Machine-learning estimates (not calculations):

1. junction between K0.5Ag0.5Ta0.75Nb0.25O3 and La0.5Y0.5Al0.25Sc0.75O3, pseudomorphic on SrTiO3(001): an ML model of a dielectric-dependent hybrid+SOC (remark: this method failed a lab check) hole barrier from the first layer into the second 0.37 eV
2. GeO2 in P3_221, No. 154, astatine at the oxygen position: ML-PBE0 (remark: further charges may be stable) transition level above valence band (0/-1) 4.89 eV
3. potassium zinc fluoride (100) (Pm-3m)/copper aluminum oxide (10-10) (P6_3/mmc) heterointerface: ML-r2SCAN+rVV10 with HSE06 band edges valence offset (film less substrate) -3.50 eV
4. junction between Zn0.1875Cd0.8125S0.625Se0.375 and zinc selenide, pseudomorphic on Al0.125Ga0.875P(001): ML-HSE06+SOC (remark: this method failed a lab check) electron barrier from the first layer into the second 0.78 eV
5. BiGaZr5 in I4/mmm, No. 139, (001) surface plane: ML-DFT-PBEsol surface energy 1.34 J/m2
6. AsCrCs10Sb4 in I422, No. 97: ML-DFT-r2SCAN formation energy -0.53 eV/atom
7. ruthenium diantimonide (101) (Pnnm)/cesium lead chloride (100) (Pm-3m) heterointerface: ML-r2SCAN+rVV10 with HSE06 band edges valence offset (film less substrate) 0.60 eV
8. AlW3 in P4/nmm, No. 129, (100) surface plane: ML-DFT-r2SCAN work function 4.33 eV